Values estimated by a neural network for materials that may not exist:

- PrPaC2 [R-3m], (10-17) surface: ML-r²SCAN surface energy 1.2 J/m^2